At the ML-DFT (r2SCAN) level, Hf3ZrSn2C2 (space group P3m1) shows a formation enthalpy of -0.84 eV atom⁻¹.
At the ML-r2SCAN+U level, Y2NiGeO6 (space group P2_1/c, no. 14) shows a formation enthalpy of -2.88 eV atom⁻¹.
At the ML-DFT (r2SCAN) level, ZrNiRuIn (space group F-43m, no. 216) shows a formation enthalpy of -0.43 eV atom⁻¹.
According to ML-DFT (r2SCAN), Na6O(AsO4)I (space group F-43m, no. 216) has a formation enthalpy of -1.68 eV atom⁻¹.
At the ML-r2SCAN+rVV10 level, Mn2CrSbS6 (space group Imma) shows a formation enthalpy of -0.75 eV atom⁻¹.
According to ML-r2SCAN+rVV10, BiGeRuO6 (space group Pmn2_1, no. 31) has a formation enthalpy of -1.44 eV atom⁻¹.
At the ML-r2SCAN+rVV10 level, In6MnBr10 (space group P-1) shows a formation enthalpy of -0.83 eV atom⁻¹.
At the ML-r2SCAN+rVV10 level, AgNbO(AsO4) (space group P2_1/m, no. 11) shows a formation enthalpy of -1.76 eV atom⁻¹.
According to ML-DFT (r2SCAN), URu4Sn4 (space group I4_1/acd, no. 142) has a formation enthalpy of -0.22 eV atom⁻¹.
According to ML-r2SCAN+rVV10, KLi3La8Zr24Bi40 (space group C2/m, no. 12) has a formation enthalpy of -0.68 eV atom⁻¹.
At the ML-hybrid DFT (HSE06) level, Co2Mn4O11 (space group C2/c) shows a formation enthalpy of -1.56 eV atom⁻¹.
At the ML-r2SCAN+U level, CoMgTi2O6 (space group P-1, no. 2) shows a formation enthalpy of -2.88 eV atom⁻¹.